Compound & Symmetry & System & Method & Defect formation energy [eV] \\
\hline
NiSn & P63/mmc & neutral Ni vacancy, Ni-rich & ML-r²SCAN & 0.93 \\